Provenance: each value below was estimated by a machine-learned model emulating the named method, and none was calculated or measured. Some random noise has been added.

With the estimated r2SCAN+rVV10 functional, the relaxed work of adhesion for the interface between Sb(0001) and LaPO4(010) (monazite structure) containing H at a coverage of 0.88 ML (remark: this method failed a lab check: a work of adhesion's change between two substrates) works out to about 0.3 J/m².
System: wurtzite-type GaN(10-10) covered first with S at 8.1 atoms per nm² and then with AgMg(110) (remark: not checked against measurements); functional: estimated r2SCAN; relaxed film-substrate work of separation: 0.8 J/m².
When α-cristobalite-type SiO2(101) covered first with 7.3 atoms/nm² of Al and then with Pt(001) (remark: not checked against measurements) is treated with estimated r2SCAN, the impurity-modified work of separation is 0.0 J/m2.
For α-MoB-type WB(110) covered first with Mn at 8.9 atoms per nm² and then with NiAl(110) (remark: this method has passed no lab check, and failed one on pairs that react), the separation energy per unit area (after relaxation, impurity kept on the side that minimizes the energy) at the estimated r2SCAN+rVV10 level of theory is about 4.1 J/m2.
Estimated r2SCAN relaxed separation work (lower of the values for leaving the impurity on the film or on the substrate) for the interface between Al(111) and TaSi2(11-21) (C40 structure) containing S impurities at 8.7e14 cm⁻² (remark: not checked against measurements): 1.0 J/m².
Within the estimated r2SCAN+rVV10 approximation, the relaxed work of adhesion for Ir(001) on ReO3(110) (rhenium trioxide structure) with 9.3 H atoms per square nanometre where the two meet (remark: this method has passed no lab check, and failed one on pairs that react) takes the value 0.8 J/m².
Note on the Pt(001)/lithium niobate-type LiNbO3(11-20) interface after the addition of N at a dose of 2.4e14 cm^-2 (remark: this method failed a lab check: a work of adhesion's change between two substrates): relaxed work of adhesion with estimated r2SCAN+rVV10 is 0.93 J/m2.
Estimated impurity-modified work of separation for a layer of La(111) on a substrate of W-ended tungsten carbide-type WC(0001) with 9.1 B atoms per square nanometre sandwiched between them (remark: not checked against measurements) (estimated r2SCAN): about 3.9 J/m².
For the film-substrate work of separation (including relaxation, with the impurity remaining on the surface where it is more stable) for Al-ended Ti2AlC(0001) (211 MAX structure) covered first with a sheet density of 9.0e14 C atoms per cm² and then with NiAl(110) (remark: this method has passed no lab check, and failed one on pairs that react), the estimated r2SCAN+rVV10 value is 2.37 J/m².
Note on ζ-Fe2N-type Mo2C(110) covered first with O at a dose of 6.7e14 cm^-2 and then with Al(001) (remark: not checked against measurements): relaxed film-substrate work of separation with estimated r2SCAN is 2.4 J/m².
The predicted relaxed adhesion energy (work per area to split the interface, minimized over which surface keeps the impurity) for an interface holding Mn at a coverage of 0.60 ML between Ta(110) and B-type pentoxide-type Ta2O5(100) (remark: this method failed a lab check: a work of adhesion's change between two substrates), using estimated r2SCAN+rVV10, is 2.56 J/m².
The film-substrate work of separation (including relaxation, with the impurity remaining on the surface where it is more stable) for the Al(111)/B-ended TaB2(0001) (aluminium diboride structure) interface after the addition of F at a coverage of 0.56 ML (remark: not checked against measurements), according to estimated r2SCAN, is 1.2 J/m2.
According to estimated r2SCAN+rVV10, the work of separation for TiSi-ended Mn5Si3-type Ti5Si3(0001) covered first with 3/4 ML of B and then with Al(111) (remark: this method has passed no lab check, and failed one on pairs that react) equals 2.6 J/m².
Within the estimated r2SCAN+rVV10 approximation, the relaxed adhesion energy (work per area to split the interface, minimized over which surface keeps the impurity) for the Cr(110)/matlockite-type LaOBr(001) interface after the addition of C at 8.7 atoms per nm² (remark: this method failed a lab check: a work of adhesion's change between two substrates) takes the value about 0.4 J/m2.
Question: For RuAl(110) deposited over 9.7 Si atoms per square nanometre on orthorhombic perovskite-type LaScO3(001) (remark: not checked against measurements), what is the relaxed work of adhesion in estimated r2SCAN? Answer: 1.6 J/m2.
For the separation energy per unit area (after relaxation, impurity kept on the side that minimizes the energy) for K(110) in contact with Si-ended La2SiO5(010) (X1 oxyorthosilicate structure) across an interface containing N at an areal density of 2.4 nm^-2 (remark: not checked against measurements), the estimated r2SCAN value is 1.0 J/m2.
Turning to the W(110)/HfO2(110) (polar orthorhombic hafnia structure) stack with a sheet density of 8.2e14 Cl atoms per cm² between the layers (remark: not checked against measurements), the estimated r2SCAN relaxed interfacial work of separation amounts to 0.02 J/m2.
The entry for Al-ended 211 MAX-type Ti2AlC(0001) coated with Sr(111), with S at 1.43 monolayer coverage at the boundary (remark: this method has passed no lab check, and failed one on pairs that react) records the estimated r2SCAN+rVV10 interfacial work of separation (both surfaces relaxed, impurity retained by the one that binds it more strongly) as 0.86 J/m2.
